Estimates, from a fitted model

Columns: ML-estimated highest phonon frequency ω_max [wavenumbers]; ML-estimated thermal conductivity [W/(cm K)]
Cr2As4Pd6S19: 492 0.0264
Br2Te: 221 0.0097
Sr2BaWO6: 823 0.0154
Rb0.08Na1.92C2O4: 1654 0.0228
trichlorosulfonium tetrachloroaluminate: 564 0.0133
Ca0.94Sr0.06CuO2: 590 0.057
GdGaIr: 232 0.112
AgInPbS3 [P2_1/c, monoclinic]: 297 0.0054
Cs2HCr(CN)6: 2705 0.0144
ZnNdMnRuO6: 695 0.0255
NaPS3NH3: 2335 0.0117
Tl2Zr4O9: 766 0.0227
Sr2In0.74Ni0.25Te0.81S0.09O6: 832 0.0181
Nd3NbAs3PO17: 1031 0.0227
Li2PdC2: 1950 0.073
Mo0.3W5.7CCl15: 773 0.0189
Rb2LiInCl6 [R-3m]: 323 0.0081
LiSb0.4Ta0.6F6: 710 0.0145
Ni3Fe2C5O15F2: 1541 0.0435
Ho2Li3Ga3H18: 1885 0.0239
potassium hexabromopalladate: 258 0.0078
NaMnC2: 1210 0.126
Li2Mn3CaO8: 695 0.0293
SrPt3O6: 688 0.0495